According to ML-r2SCAN+rVV10, the Y(0001)/RhSi(001) interface (remark: this method failed a lab check) has an ideal work of separation of 3.54 J/m2. According to ML-r2SCAN+rVV10, the CuZn(110)/VSi2(11−21) interface (remark: this method failed a lab check) has an ideal work of separation of 2.75 J/m2. According to ML-r2SCAN+rVV10, the Au(111)/Ti5Si3(10−10) interface (remark: this method failed a lab check) has an ideal work of separation of 3.17 J/m2. According to ML-r2SCAN+rVV10, Ce(001) on TiO2-ended BaTiO3(001) (cubic perovskite structure) (remark: this method failed a lab check) has an ideal work of separation of 2.84 J/m2. According to ML-r2SCAN+rVV10, Pb(111) on Li2O(110) (antifluorite structure) (remark: this method failed a lab check) has an ideal work of separation of 0.53 J/m2. At the ML-r2SCAN+rVV10 level, K(110) on LiCl(001) (rock salt structure) (remark: this method failed a lab check) shows an ideal work of separation of 0.19 J/m2. At the ML-r2SCAN+rVV10 level, the Na(110)/polar orthorhombic hafnia-type ZrO2(210) interface (remark: this method failed a lab check) shows an ideal work of separation of 0.87 J/m2. At the ML-r2SCAN+rVV10 level, the Pt(111)/W-terminated W2B(001) interface (remark: this method failed a lab check) shows an ideal work of separation of 5.93 J/m2. According to ML-r2SCAN+rVV10, the Ir(001)/Ti5Si3(10−10) interface (remark: this method failed a lab check) has an ideal work of separation of 5.86 J/m2. According to ML-r2SCAN+rVV10, the Rh(111)/TiB(210) interface (remark: this method failed a lab check) has an ideal work of separation of 5.18 J/m2. At the ML-r2SCAN+rVV10 level, the Na(110)/Ta2O5(100) interface (remark: this method failed a lab check) shows an ideal work of separation of 0.94 J/m2. According to ML-r2SCAN+rVV10, the Li(110)/La2SiO5(100) interface (remark: this method failed a lab check) has an ideal work of separation of 1.06 J/m2.